Estimates, from a fitted model

# ML-estimated stiffness coefficient C12 [gigapascals]
YbCo, 39.8
La0.5Ca0.5 intermetallic (P63/mmc), 19.6
lead cadmium telluride Pb0.86Cd0.14Te, 11.5
yttrium selenide Y2Se3, 30.8
HOYb, 42.2
cesium strontium mercury bromide CsSrHg2Br7, 12.2
CdCsF9Sb2, 15.7
B2TeCo2N, 102
zirconium tantalum carbide Zr0.95Ta0.05C0.98, 102
Er3Ru29Si10Ge4, 166
hafnium yttrium oxide Hf0.8Y0.2O1.909, 114
strontium aluminum titanium oxide Sr3Al2Ti3O12, 101
Cs3H12LiMo2O14, 14.2
BrLi0.05Na0.95, 11.0
GdFeSn intermetallic, 46.3
ErAlSbAs, 42.4
Nb2N0.89O0.11, 156
CoO4P2, 52
HfAlPt2 intermetallic, 156
Pb0.3N0.7Te, 30.3
Sb0.1Mg0.9, 23.9
Se0.57Te0.43, 8.4
lutetium terbium vanadium oxide Lu0.44Tb0.56VO4, 53
manganese aluminum oxide Mn1.92Al1.08O4, 110